Surrogate-model predictions for materials that may not exist (not simulated directly):

Compound, Functional, Interface dipole [eV]
TmMg(111) on SrIn₂O₄(100), ML-r2SCAN+rVV10, -0.3
SnS₂(0001) on SrBi₂Ta₂O₉(100), ML-r2SCAN+rVV10, -0.3
Nb(110) on InPO₄(112), ML-r2SCAN+rVV10, -0.8
"Ca₂ZnN₂(001) on InP(100), lattice match 2", ML-r2SCAN+rVV10, -2.6
Ba₅Sb₄(100) on ferroelectric orthorhombic ZrO₂(100), ML-r2SCAN+rVV10, -0.2
RbDyS₂(101̄4) on BeSe(110), ML-r2SCAN+rVV10, -1.4
Bi₄Ge₃O₁₂(100) on ScAl₃N₄(010) [wurtzite (11-20)], ML-r2SCAN+rVV10, 1.0
SnSe(100) [Pnma] on Sr₂Nb₂O₇(010), ML-r2SCAN+rVV10, 0.1